Surrogate-model predictions

Crystal & Symmetry & Case & Functional & Result \\
\hline
2H-MoS$_2$ & - & $\mathrm{Mo_{S}}$-$\mathrm{Cu_{i}}$ complex & ML-estimated DFT-HSE06 & binding energy of the complex (positive means attraction) for neutral defects 0.43 eV \\
α-Al2O3 & R-3c & Nb on Al's site next to interstitial Fe & estimated DFT-HSE06 & binding energy of the complex (positive means attraction) for ($\mathrm{Nb_{Al}}$-$\mathrm{Fe_{i}}$) (q = +3) formed from $\mathrm{Nb_{Al}}$ (q = +2) + $\mathrm{Fe_{i}}$ (q = +1) -0.68 eV \\
tungstenite (WS$_2$) & P6$_3$/mmc & $\mathrm{C_{S}}$-$\mathrm{Fe_{i}}$ complex & ML-predicted DFT-HSE06 & binding energy of the complex (positive means attraction) for p-type limit, E$_F$ = E$_v$ 1.16 eV \\
ZnTe & - & $\mathrm{Cd_{Zn}}$-$\mathrm{C_{i}}$ complex & ML-predicted DFT-HSE06 & binding energy of the complex (positive means attraction) for ($\mathrm{Cd_{Zn}}$-$\mathrm{C_{i}}$) (q = +2) formed from $\mathrm{Cd_{Zn}}$ (q = 0) + $\mathrm{C_{i}}$ (q = +2) 0.27 eV \\
monoclinic HfO$_2$ & P2$_1$/c & $\mathrm{Al_{Hf}}$-$\mathrm{As_{Hf}}$ complex & ML-predicted DFT-HSE06 & binding energy of the complex (positive means attraction) for E$_F$ = E$_v$ + E$_g$/2 0.58 eV \\
InP & - & $\mathrm{Se_{P}}$-$\mathrm{Fe_{i}}$ complex & ML-estimated DFT-HSE06 & binding energy of the complex (positive means attraction) for ($\mathrm{Se_{P}}$-$\mathrm{Fe_{i}}$) (q = +2) formed from $\mathrm{Se_{P}}$ (q = +1) + $\mathrm{Fe_{i}}$ (q = +1) -0.36 eV \\
zinc blende ZnS & - & $\mathrm{Ga_{Zn}}$-$\mathrm{N_{S}}$ complex & ML-predicted DFT-HSE06 & binding energy of the complex (positive means attraction) for neutral defects 3.89 eV \\
zinc-blende SiGe & F-43m & Ba on Si's site next to S on Si's site, an ordered alloy & surrogate DFT-HSE06 & binding energy of the complex (positive means attraction) for ($\mathrm{Ba_{Si}}$-$\mathrm{S_{Si}}$) (q = +1) formed from $\mathrm{Ba_{Si}}$ (q = 0) + $\mathrm{S_{Si}}$ (q = +1) 0.94 eV \\
AlN & - & $\mathrm{B_{Al}}$-$\mathrm{Sn_{Al}}$ complex & ML-estimated DFT-HSE06 & binding energy of the complex (positive means attraction) for ($\mathrm{B_{Al}}$-$\mathrm{Sn_{Al}}$) (q = +1) formed from $\mathrm{B_{Al}}$ (q = 0) + $\mathrm{Sn_{Al}}$ (q = +1) 0.21 eV \\
hafnon (HfSiO$_4$) & - & $\mathrm{C_{O}}$-$\mathrm{Se_{O}}$ complex & surrogate DFT-HSE06 & binding energy of the complex (positive means attraction) for ($\mathrm{C_{O}}$-$\mathrm{Se_{O}}$) (q = -2) formed from $\mathrm{C_{O}}$ (q = -2) + $\mathrm{Se_{O}}$ (q = 0) 0.68 eV \\
sinoite (Si$_2$N$_2$O) & - & $\mathrm{As_{N}}$-$\mathrm{S_{N}}$ complex & ML-predicted DFT-HSE06 & binding energy of the complex (positive means attraction) for p-type limit, E$_F$ = E$_v$ -0.56 eV \\
ZrSiO$_4$ & I4$_1$/amd & $\mathrm{Sc_{Zr}}$-$\mathrm{K_{i}}$ complex & ML-DFT-HSE06 & binding energy of the complex (positive means attraction) for ($\mathrm{Sc_{Zr}}$-$\mathrm{K_{i}}$) (q = +1) formed from $\mathrm{Sc_{Zr}}$ (q = 0) + $\mathrm{K_{i}}$ (q = +1) 0.35 eV \\